Estimates only: a machine-learned model predicted what each named method would give, and no value below is a calculation or measurement. Some random noise has been added.

For In on Al's site next to interstitial Pt in α-Al2O3 (R-3c), the binding energy (positive if they attract) (between neutral defects) at the ML-predicted HSE level of theory is 1.60 eV.
Note that the ML-predicted HSE binding energy of the complex (energy cost of separating the pair) for neutral pair from neutral constituents for a Zn–Cl defect pair (Zn_i–Cl_Se) in 2H-WSe2 (P6_3/mmc) is 0.9 eV.
Question: For a sulfur interstitial neighboring silver on the indium site in bixbyite In2O3 (Ia-3), what is the binding energy (positive if they attract) (between neutral defects) in ML-predicted HSE? Answer: 2.55 eV.
For a defect pair of Fe replacing Zn and a Zn vacancy defect in wurtzite zinc monoxide (P6₃mc, #186), the complex binding energy for neutral pair from neutral constituents (energy released on pairing) at the ML-predicted HSE level of theory is 2.9 eV.
In ML-predicted HSE, the E_b (neutral pair from neutral constituents, isolated defects minus complex) associated with a P substitutional on O complexed with an Al interstitial defect in cuprite Cu2O is about 1.9 eV.
[ML-predicted HSE] The defect binding energy (pair and separate parts all uncharged, positive means bound) for an adsorbed zinc atom and a single carbon adatom on neighbouring sites in MoSe2 monolayer is 2.27 eV.
The ML-predicted HSE prediction for the binding energy of the complex for neutral pair from neutral constituents (energy cost of separating the pair) of the Ga-Cl pair (Ga_In–Cl_O) in bixbyite In₂O₃ is 0.8 eV.
Entry for Cl on S's site next to Te on S's site in 2H-MoS2 (P63/mmc): ML-predicted HSE Eb (positive = bound) for neutral pair from neutral constituents = 0.3 eV.
